Ba2LuGaSnO3 (P-3m1) by ML-DFT-r2SCAN -> enthalpy of formation -2.37 eV atom⁻¹
SrY2Si3O10 (P21/m) by ML-DFT-r2SCAN -> enthalpy of formation -3.44 eV atom⁻¹
copper molybdate (Pnma) by ML-r2SCAN+U -> enthalpy of formation -1.56 eV atom⁻¹
LaAgSe2 (P21) by ML-DFT-r2SCAN -> enthalpy of formation -1.50 eV atom⁻¹
BaMg2P2 (P-3m1) by ML-DFT-r2SCAN -> enthalpy of formation -1.14 eV atom⁻¹
BaSnGe (P3m1) by ML-DFT-r2SCAN -> enthalpy of formation -0.63 eV atom⁻¹
Ba4Ca7Mg5AgIr2 (Immm) by ML-DFT-r2SCAN -> enthalpy of formation -0.14 eV atom⁻¹
Mg8AlN (P3m1) by ML-DFT-r2SCAN -> enthalpy of formation -0.21 eV atom⁻¹
C8H12CdN6S4 (P21/c) by ML-r2SCAN+rVV10 -> enthalpy of formation -0.07 eV atom⁻¹
PtAu6In2 (C2/m) by ML-DFT-r2SCAN -> enthalpy of formation -0.16 eV atom⁻¹
Mn2Fe3Ru(PO4)6 (P1) by ML-r2SCAN+U -> enthalpy of formation -2.18 eV atom⁻¹
Ti4FeNi3 (Cmcm) by ML-DFT-PBEsol -> enthalpy of formation -0.39 eV atom⁻¹